Estimates, from a fitted model

Each compound, then its ML-estimated band gap [eV]
Cs1.8K0.2NaYI6 3.80
Nb1.25Zr0.75Tl3CuSe12 0.80
TlAl5S7 3.14
Fe(NCO)2 3.38
Ag6PS5I 1.98
In0.35Ga0.65As 0.96
P0.02Si0.98 1.15
K0.4Na0.6NdS2 3.44
Lu2Ge2Se7 1.70
GaP0.84Sb0.16 1.82
K3CaBr5 6.50
NaZnAsS3 2.50
TiIr0.95Ni0.05Sb 1.78
Ti0.4Zr0.6O2 3.65
Sr2MnSnO6 2.37
RbLa2CeS5 2.20